Surrogate-model predictions for possibly hypothetical materials

Calculations on Ca5CdO6 (C2/m) with ML-r²SCAN yield a total (electronic + ionic) dielectric constant of 15. With ML-r²SCAN, we obtain for Au2Tl2P2Se6 (C2/m) a total (electronic + ionic) dielectric constant of 18. With ML-r²SCAN and r²SCAN+rVV10, we obtain for Zn2CdMg2Te5 (I-4m2) a total (electronic + ionic) dielectric constant of 9. Calculations on FeSeO4F (C2/c) with ML-r²SCAN+U and HSE06 yield a total (electronic + ionic) dielectric constant of 10. With ML-r²SCAN+U and HSE06, we obtain for VLa2SrO6 (P21/c) a total (electronic + ionic) dielectric constant of 34. With ML-HSEsol, we obtain for AuAgI2 (C2/c) a total (electronic + ionic) dielectric constant of 7. With ML-r²SCAN, we obtain for BaTb2(SO3)4 (P-1) a total (electronic + ionic) dielectric constant of 10. With ML-r²SCAN and HSE06, we obtain for Mg2BaSi2O7 (Pnma) a total (electronic + ionic) dielectric constant of 9. With ML-r²SCAN and HSE06, we obtain for MnLaSrSbO6 (P4/mmm) a total (electronic + ionic) dielectric constant of 24. With ML-r²SCAN+U and HSE06, we obtain for Co2Mg3Y2BaO9 (Cmmm) a total (electronic + ionic) dielectric constant of 20. With ML-r²SCAN+U, we obtain for P2O5 (Pmmn) a total (electronic + ionic) dielectric constant of 5.9. With ML-r²SCAN, we obtain for BaSr2ZrO5 (C2/m) a total (electronic + ionic) dielectric constant of 28. Calculations on TlCdCl3 (Pnma) with ML-r²SCAN and r²SCAN+rVV10 yield a total (electronic + ionic) dielectric constant of 13. With ML-r²SCAN, we obtain for rubidium iodate (RbIO3) (P-1) a total (electronic + ionic) dielectric constant of 7. Calculations on AgScFe2O8·2H2O (P-1) with ML-r²SCAN yield a total (electronic + ionic) dielectric constant of 16. Calculations on VAg3Se4 (P-43m) with ML-r²SCAN and r²SCAN+rVV10 yield a total (electronic + ionic) dielectric constant of 7. Calculations on NbMnSr2O6 (P21/m) with ML-r²SCAN+U and HSE06 yield a total (electronic + ionic) dielectric constant of 36. Calculations on NaBS2 (I-42d) with ML-r²SCAN yield a total (electronic + ionic) dielectric constant of 9. With ML-r²SCAN and r²SCAN+rVV10, we obtain for PdCuSbS3 (P-1) a total (electronic + ionic) dielectric constant of 23. With ML-r²SCAN and r²SCAN+rVV10, we obtain for ZnDyCsTe3 (Cmcm) a total (electronic + ionic) dielectric constant of 11. With ML-r²SCAN+U and HSE06, we obtain for CrAlCa3Ge3O12 (P63mc) a total (electronic + ionic) dielectric constant of 10. With ML-r²SCAN, we obtain for SnHf3O8 (I-42m) a total (electronic + ionic) dielectric constant of 57. With ML-r²SCAN, we obtain for C13H16O4S2 (P21) a total (electronic + ionic) dielectric constant of 3.8. With ML-r²SCAN+U and HSE06, we obtain for CuCrO2 (P63/mmc) a total (electronic + ionic) dielectric constant of 8. With ML-r²SCAN, we obtain for Cd4RbP3 (P4/mmm) a total (electronic + ionic) dielectric constant of 23. With ML-r²SCAN+U, with HSE06's ε∞, we obtain for VFeSi2O6 (C2/c) a total (electronic + ionic) dielectric constant of 7. With ML-r²SCAN, we obtain for RuY3La10Ca2O24 (P21) a total (electronic + ionic) dielectric constant of 22. With ML-r²SCAN+U and HSE06, we obtain for SrFe2F6 (P-31m) a total (electronic + ionic) dielectric constant of 7. Calculations on Tl2B4O7 (I41cd) with ML-r²SCAN yield a total (electronic + ionic) dielectric constant of 10. Calculations on MgSi3S2 (R-3m) with ML-r²SCAN and HSE06 yield a total (electronic + ionic) dielectric constant of 10. With ML-r²SCAN and r²SCAN+rVV10, we obtain for CdHgMg2S4 (Pc) a total (electronic + ionic) dielectric constant of 9. Calculations on Bi2Fe2Ba4Se5S5 (Pnma) with ML-r²SCAN+rVV10 and HSE06 yield a total (electronic + ionic) dielectric constant of 17.